A fitted model's guesses for materials that may not exist.

[ML-r2SCANh] AlPaGeO₆ in No. 163: static dielectric constant = 17.6
[ML-r2SCAN+U, with HSE06's ε∞] Y₂Gd₂Cu₂MnO₁₀ in No. 2: static dielectric constant = 18.7
[ML-r2SCAN+U and HSE06] Rb₃Cd₂MnF₉ in No. 164: static dielectric constant = 9.9
[ML-r2SCANh] strontium magnesium molybdenum oxide double perovskite in No. 14: static dielectric constant = 22.3
[ML-r2SCAN and r2SCAN+rVV10] ZnH₂ (zinc dihydride) in No. 122: static dielectric constant = 6.8
[ML-DFT (r2SCAN)] Li₆SnGeSb₆Te₁₄ in No. 146: static dielectric constant = 133
[ML-DFT (r2SCAN)] Sc₃IrO₆ in No. 148: static dielectric constant = 14.5
[ML-DFT (r2SCAN)] FrNaNbOF₅ in No. 129: static dielectric constant = 6.36
[ML-DFT (r2SCAN)] La₂GaAlO₆ in No. 148: static dielectric constant = 28.2
[ML-DFT (r2SCAN)] Zr₃O₃N₂ in No. 8: static dielectric constant = 19.3
[ML-DFT (r2SCAN)] La₁₂Sm₄Bi₁₆SO₄₇ in No. 2: static dielectric constant = 26.0
[ML-r2SCAN and r2SCAN+rVV10] SrIn₂O₂S₂ in No. 66: static dielectric constant = 11.5
[ML-DFT (r2SCAN)] HgB2S4 in Fd-3m: static dielectric constant = 13.7
[ML-r2SCANh] K₈Sb₂Se in No. 71: static dielectric constant = 11.1
[ML-r2SCAN+U and HSE06] Mn₂ZnNiP₂O₁₀ in No. 2: static dielectric constant = 9.7
[ML-r2SCAN+U and HSE06] NiV₂O₅ in No. 2: static dielectric constant = 17.9